Surrogate-model predictions

Calculations on a lanthanum-for-aluminum substitution next to a magnesium-for-aluminum substitution in wurtzite AlN in P6_3mc, no. 186 with ML-predicted DFT-HSE06 yield an E_b (energy released on pairing) for neutral pair from neutral constituents of 0.54 eV.